Estimated by a model fitted to DFT

When the NiB(010)/SrNiF$_6$(11$\bar{2}$0) interface is calculated with surrogate r²SCAN+rVV10 (remark: this method failed a lab check: work of separation), the interfacial work of separation is 1.92 J m-2.
We ran surrogate r²SCAN+rVV10 on I4/mmm Li2CN2(101) on P-1 HfZrO4(101) [baddeleyite (-101)] and found that its interfacial work of separation is 1.22 J m-2.